Machine-learning estimates, not calculations

Calculations on a film of TiRu(110) [Pm-3m] on MgF2(110) [P42/mnm] with ML-predicted r2SCAN+rVV10 (remark: this method failed a lab check: work of separation) yield an ideal work of separation (W_sep) of 0.94 J/m^2.

With ML-predicted r2SCAN+rVV10, we obtain for a film of Hf5Ge3(10-10) [P63/mcm] on Sr2B2O5(001) [P21/c] (remark: this method failed a lab check: work of separation) an ideal work of separation (W_sep) of 1.81 J/m^2.

With ML-predicted r2SCAN+rVV10, we obtain for a film of Y2C(0001) [R-3m] on LiGa(111) [Fd-3m] an ideal work of separation (W_sep) of 1.36 J/m^2.

With ML-predicted r2SCAN+rVV10, we obtain for a film of Ti2GaN(0001) [P63/mmc] on VIr3(110) [Pm-3m] an ideal work of separation (W_sep) of 6.19 J/m^2.

With ML-predicted r2SCAN+rVV10, we obtain for Pm-3m SrMg(100) on F-43m AgI(100) (remark: this method failed a lab check: work of separation) an ideal work of separation (W_sep) of 1.58 J/m^2.

With ML-predicted r2SCAN+rVV10, we obtain for a film of SrSn2As2(0001) [R-3m] on TiSi(001) [Pnma] an ideal work of separation (W_sep) of 1.09 J/m^2.

With ML-predicted r2SCAN+rVV10, we obtain for a film of CoGe2(110) [Cmce] on TiS2(0001) [P-3m1] (remark: this method failed a lab check: work of separation) an ideal work of separation (W_sep) of 1.25 J/m^2.

Calculations on Pm-3m NdZn(111) on R-3m NaErS2(0001) with ML-predicted r2SCAN+rVV10 (remark: this method failed a lab check: work of separation) yield an ideal work of separation (W_sep) of 1.33 J/m^2.

Calculations on a film of ScAl3(100) [Pm-3m] on BN(0001) [P63/mmc] with ML-predicted r2SCAN+rVV10 (remark: this method failed a lab check: work of separation) yield an ideal work of separation (W_sep) of 0.34 J/m^2.

With ML-predicted r2SCAN+rVV10, we obtain for I4/mmm La2BiO2(103) on P63/mmc WS2(0001) (remark: this method failed a lab check: work of separation) an ideal work of separation (W_sep) of 0.63 J/m^2.

With ML-predicted r2SCAN+rVV10, we obtain for a film of Ca3SnO(110) [Pm-3m] on CdS(11-20) [P63mc] an ideal work of separation (W_sep) of 1.05 J/m^2.

Calculations on a film of PdAs2(110) [Pa-3] on Li3NbO4(110) [I-43m] with ML-predicted r2SCAN+rVV10 (remark: this method failed a lab check: work of separation) yield an ideal work of separation (W_sep) of 0.61 J/m^2.

With ML-predicted r2SCAN+rVV10, we obtain for a film of Re(10-10) [P63/mmc] on Pd3Te2(110) [Cmcm] an ideal work of separation (W_sep) of 3.17 J/m^2.

Calculations on a film of DyH2(111) [Fm-3m] on FePd(101) [P4/mmm] with ML-predicted r2SCAN+rVV10 yield an ideal work of separation (W_sep) of 2.32 J/m^2.

Calculations on a film of PtSn2(111) [Fm-3m] on Tc(10-10) [P63/mmc] with ML-predicted r2SCAN+rVV10 yield an ideal work of separation (W_sep) of 2.53 J/m^2.

With ML-predicted r2SCAN+rVV10, we obtain for a film of Sn(110) [I41/amd] on CsICl2(12-32) [R-3m] (remark: this method failed a lab check: work of separation) an ideal work of separation (W_sep) of 0.26 J/m^2.

Calculations on Pm-3m HoTl(111) on Fm-3m Na2Se(111) with ML-predicted r2SCAN+rVV10 (remark: this method failed a lab check: work of separation) yield an ideal work of separation (W_sep) of 0.68 J/m^2.

Calculations on a film of Te(10-10) [P3121] on SnSe(010) [Cmcm] with ML-predicted r2SCAN+rVV10 yield an ideal work of separation (W_sep) of 0.35 J/m^2.

With ML-predicted r2SCAN+rVV10, we obtain for Sn-ended 211 MAX-type Ti2SnC(0001) with a Ba(110) overlayer (remark: this method has passed no lab check, and failed one on pairs that react) a separation work of 2.06 J/m^2.

With ML-predicted r2SCAN+rVV10, we obtain for P6/mmm CoSn(20-21) on P4/mbm RbAlF4(100) (remark: this method failed a lab check: work of separation) an ideal work of separation (W_sep) of 0.3 J/m^2.

Calculations on a film of Nb(100) [Im-3m] on Zn(10-10) [P63/mmc] with ML-predicted r2SCAN+rVV10 yield an ideal work of separation (W_sep) of 3.13 J/m^2.

Calculations on a film of Al(111) [Fm-3m] on Pd3Sn(100) [Pm-3m] with ML-predicted r2SCAN+rVV10 yield an ideal work of separation (W_sep) of 4.17 J/m^2.

With ML-predicted r2SCAN+rVV10, we obtain for a film of MgCu2(100) [Fd-3m] on CaGeN2(001) [I-42d] (remark: this method failed a lab check: work of separation) an ideal work of separation (W_sep) of 1.89 J/m^2.

With ML-predicted r2SCAN+rVV10, we obtain for wurtzite-type ZnO(11−20) with a CuZn(110) overlayer (remark: this method failed a lab check: a work of adhesion's change between two substrates) a separation work of 1.26 J/m^2.

Calculations on Fm-3m CoSi2(110) on Pm-3m HoTl(110) with ML-predicted r2SCAN+rVV10 yield an ideal work of separation (W_sep) of 2.93 J/m^2.

Calculations on anti-CdI2-type Ta2C(0001) with a CuZn(110) overlayer with ML-predicted r2SCAN+rVV10 (remark: this method has passed no lab check, and failed one on pairs that react) yield a separation work of 4.08 J/m^2.

With ML-predicted r2SCAN+rVV10, we obtain for a film of Ca(110) [Fm-3m] on LaMg3(110) [Fm-3m] an ideal work of separation (W_sep) of 1.31 J/m^2.

Calculations on a film of NiCl2(0001) [R-3m] on Mg4Ta2O9(0001) [P-3c1] with ML-predicted r2SCAN+rVV10 yield an ideal work of separation (W_sep) of 0.39 J/m^2.

Calculations on W-ended CuAl2-type W2B(001) with a Fe(110) overlayer with ML-predicted r2SCAN+rVV10 (remark: this method has passed no lab check, and failed one on pairs that react) yield a separation work of 5.65 J/m^2.

Calculations on a film of CoAl(110) [Pm-3m] on Y2C3(100) [I-43d] with ML-predicted r2SCAN+rVV10 yield an ideal work of separation (W_sep) of 2.32 J/m^2.

Calculations on C2/m TaSb2(10-1) on Pm-3m PrCd(111) with ML-predicted r2SCAN+rVV10 yield an ideal work of separation (W_sep) of 1.98 J/m^2.

Calculations on a film of NaRhO2(10-14) [R-3m] on AgGaSe2(101) [I-42d] with ML-predicted r2SCAN+rVV10 yield an ideal work of separation (W_sep) of 1.11 J/m^2.